Estimates, from a fitted model

Columns: ML-estimated Debye temperature Θ_D [K]; ML-estimated highest optical phonon frequency [cm⁻¹]; ML-estimated thermal conductivity κ [W m⁻¹ K⁻¹]; ML-estimated volume modulus [GPa]
Sn0.34In0.66Te = 168, 132, 0.58, 31.3
Co0.1Cu0.9 = 344, 261, 118, 144
ZnCo2As2 = 313, 297, 15.4, 102
BiSiAu6 = 136, 259, 23.3, 116
RbYCu2Mo2O10 = 334, 941, 1.88, 63
Li4Ir3Se4 [P-1] = 234, 357, 3.85, 66
Bi0.54Pb1.46Pd = 156, 146, 17.1, 71
Sb0.04Pt0.96 = 220, 191, 34.9, 274
Sn0.04Au0.96 = 152, 150, 102, 159
Nd3Zr3O10F = 494, 760, 1.61, 160
Cs0.99Rb0.01H = 138, 485, 1.62, 8.0
SiMoC = 673, 688, 32.2, 254
YFeGe = 340, 249, 4.21, 98
NaAu4O2 = 145, 529, 1.34, 62
CrV0.03Ni0.97Si = 495, 425, 4.83, 166
Tm2Si2CSe = 355, 621, 10.5, 101
TiBrO5 = 339, 983, 2.49, 36.5
BaIn2Pd = 190, 164, 18.8, 46.0
Dy2FeGa8 = 314, 261, 23.6, 85
LaFe2 = 223, 236, 8.1, 76
LiTi = 352, 348, 26.0, 40.5
Ba0.8Ca0.2Fe3P3O12 = 496, 1128, 3.19, 99
BaFe3AgP4 = 382, 421, 2.81, 93
LiK2InO4 = 347, 679, 2.02, 54